Estimates, from a fitted model

# ML-estimated elastic constant C44 [GPa]; ML-estimated nanoindentation hardness [gigapascals]; ML-estimated melting temperature [K]; ML-estimated thermal conductivity λ [W/(cm K)]; ML-estimated shear modulus [GPa]
Ni₂LaF₇ = 36.1, 3.1, 1400, 0.023, 37
BiAgK₂I₆ = 7.3, 0.64, 730, 0.0029, 7.1
Tl₂Si₂Ni₂MoO₁₀ = 35.4, 5.6, 1300, 0.018, 36
V₀.₉Na₀.₁ (Im3̄m) = 42.9, 4.1, 1700, 0.13, 46
Li₀.₁₈₇₅Rh₀.₅₆₂₅CoSn₂ = 60, 6.3, 1300, 0.15, 59
Ca₀.₃₈Sr₀.₆₂F₂ = 30.9, 1.6, 1600, 0.038, 36
EuRb3F6 = 12.9, 1.9, 1200, 0.016, 15
HfC₀.₈₃₇Si₀.₀₉₃ = 168, 17, 3400, 0.25, 160
MgSiS₃ = 21.4, 3.4, 1200, 0.029, 29
zirconium monoiodide = 24.9, 2.3, 1500, 0.026, 22
NdP₄H₃S₁₃ = 12.0, 1.6, 710, 0.012, 10
AlCo3 (Pm-3m) = 118, 3.0, 1500, 0.42, 66
Er0.25Gd0.75 (P63/mmc) = 22.9, 0.70, 1500, 0.068, 24
AgCaF₃ = 21.7, 1.5, 1100, 0.015, 26
Sn₄Ni₃P₄O₁₇ = 41.3, 5.9, 1200, 0.027, 40
Zn₃BaSe₄ = 22.2, 1.9, 1500, 0.012, 24
Tl2In2SeC2N6 = 15.8, 2.5, 840, 0.022, 18
CoPrSe₃ = 33.0, 3.1, 1400, 0.012, 34
PdV = 119, 3.6, 1800, 0.36, 90
Ca₀.₉₂Sr₀.₀₈F₂ (Fm3̄m) = 33.2, 1.8, 1600, 0.059, 41
tin ditelluride = 17.1, 0.9, 840, 0.017, 14
Sr(HO)2 = 12.0, 2.5, 1000, 0.08, 20
Rh₂YB₂C = 35.9, 10, 2000, 0.24, 58
Mg₇Zr₃ = 35.3, 2.6, 1200, 0.24, 34
Se₅In₄ = 21.2, 1.6, 1100, 0.022, 18
HoNi2B2Ge (I4/mmm) = 70, 9, 1800, 0.19, 73
Mn₀.₀₃Fe₀.₉₇ = 122, 2.7, 1700, 0.56, 80
Cd₀.₉₄Fe₀.₀₆F₂ = 22.9, 1.8, 1300, 0.028, 31
Mo₃Sb₃.₉₇Se₃.₀₃ = 65, 4.5, 1500, 0.032, 55
Cs₀.₀₅Li₀.₉₅ = 5.7, 0.14, 420, 0.42, 3.4
EuTb0.88Nb0.12O3 = 68, 9, 2300, 0.032, 67
Sc₀.₇₅Ti₀.₂₅B₁.₉₇ = 205, 23, 2800, 0.62, 200